Estimated by a model fitted to DFT

ML-estimated r2SCAN+rVV10 run on Pm-3n V3Ge(100) on P-3m1 ZrTe2(0001) finished: W_sep = 1.6 J/m^2
ML-estimated r2SCAN+rVV10 run on P6/mmm YSi2(11-20) on Fm-3m ScSb(100) finished: W_sep = 1.1 J/m^2